Surrogate-model predictions

At the ML-predicted r2SCAN+rVV10 level, a film of marcasite-type NiSb2 (010) on M-LiTa3O8 (110) (remark: this method failed a lab check: work of separation) shows a work of separation (WoS) of 0.4 J m⁻².
According to ML-predicted r2SCAN+rVV10, a film of hexagonal AuSn (10-10) on stannite Ag2ZnSnS4 (001) (remark: this method failed a lab check: work of separation) has a work of separation (WoS) of 0.87 J m⁻².
At the ML-predicted r2SCAN+rVV10 level, a film of CsCl-type NdCd (110) on rhombohedral Y6WO12 (01-12) (remark: this method failed a lab check: work of separation) shows a work of separation (WoS) of 1.81 J m⁻².
According to ML-predicted r2SCAN+rVV10, a film of α-Ga (100) on tetragonal Bi2O2Se (101) (remark: this method failed a lab check: work of separation) has a work of separation (WoS) of 0.71 J m⁻².